Properties predicted by machine learning for materials that may not exist:

orthorhombic Nb₄Al₅Ge₂Rh₅ in Pbam, No. 55 by ML-r2SCAN → bulk resistivity × electron mean free path 28.6 ×10⁻¹⁶ Ω m²
ScBO3 in R-3c by ML-r2SCAN → maximum phonon wavenumber 1384 cm^-1
SrTe5Ga7 in Imm2 by ML-r2SCAN → absorption cross section per unit volume of a small sphere in water from 700 to 1350 nm 4.25 μm²/μm³
monoclinic SbSe₃ in P2₁/m, No. 11, neutral V_Se, selenium-rich environment by ML-r2SCAN+rVV10 → unrelaxed defect formation energy 0.99 eV
monoclinic Rb₂Y₃Ti₂Ni₃F₂₉ in Pc, No. 7 by ML-r2SCAN shifted to the HSE06 gap → Δn(λ → ∞) 0.058
monoclinic RbCeSiTe₄ in P2₁, No. 4 by ML-r2SCAN+rVV10 and HSE06 → maximum e31,f 0.202 C/m²
monoclinic K₂Ni₂UBi₄ in C2/m, No. 12 by ML-r2SCAN+rVV10 → Fermi-level spin polarization 15 %
cubic Ba₂TbTcO₆ in Fm3̄m, No. 225 by ML-r2SCAN → N(EF) with SOC 0.389 per eV per atom
Ti₂N (111) with a Ru (0001) overlayer by ML-r2SCAN+rVV10 (remark: this method failed a lab check) → effective work of adhesion min(W_sep, 2γ_metal) 4.04 J m⁻²
WB (112) with a Pt (111) overlayer by ML-r2SCAN+rVV10 → interfacial distance 1.76 angstrom
orthorhombic LaYGaSi in Amm2, No. 38 by ML-r2SCAN → elastic constant C11 133 GPa
AgInSe₂ (101) [I4̄2d] grown on TaON (100) [P2₁/c] by ML-r2SCAN+rVV10 → interfacial dipole energy 0.03 eV
LaAl(BS3)2 in R-3 by ML-r2SCAN → vm 3.24 km/s
monoclinic Ca₂Pt₂GaSn₃ in Cm, No. 8 by ML-r2SCAN → inverse volume compressibility 71 GPa
trigonal potassium hexafluorovanadate(V) (KVF₆) in P3̄m1, No. 164 by ML-r2SCAN → V/N 14.9 Å³ per atom
Na8Ce3ZrF24 in P63 by ML-r2SCAN → Eg (r2SCAN, no SOC) 2.83 eV